Surrogate-model predictions

Calculations on C on Si's site next to interstitial Si in diamond cubic Si (Fd-3m) with surrogate HSE06 hybrid DFT yield an E_bind for neutral defects (positive = bound) of 1.39 eV.
Calculations on Te on As's site next to interstitial Fe in zinc-blende GaAs (F-43m) with estimated HSE06 hybrid DFT yield an E_bind for Te_As• + Fe_i× → (Te_As-Fe_i)• (positive = bound) of 0.05 eV.
Calculations on Fe interstitial migration in β-gallium(III) oxide (C2/m, monoclinic) (q = 0) with ML-r2SCAN meta-GGA yield a migration barrier of 0.25 eV.
Calculations on W on Y's site next to interstitial C in cubic Y2O3 (Ia-3) with ML-predicted HSE06 hybrid DFT (remark: shallow levels aren't counted) yield a transition level ε(2+/3+) measured from the VBM of 2.25 eV.
Calculations on a Se atom occupying a S lattice site paired with a Zr atom occupying a W lattice site in 2H-tungsten disulphide with ML-estimated HSE06 hybrid DFT (remark: shallow levels aren't counted) yield a transition level ε(2−/−) measured from the VBM of 0.59 eV.
Calculations on migration of the As_C–Va_C pair in 4H-silicon carbide (P63mc, hexagonal) (q = -2) with ML-r2SCAN meta-GGA yield a migration barrier of 3.43 eV.
Calculations on Li in an interstitial position paired with Li in an interstitial position in monoclinic hafnia (P21/c, monoclinic) with surrogate HSE06 hybrid DFT yield an E_bind for Fermi level in the middle of the gap (positive = bound) of -0.1 eV.
Calculations on migration of the Si_Cd–Va_Cd pair in cadmium telluride (q = 0) with estimated r2SCAN meta-GGA yield a migration barrier of 1.97 eV.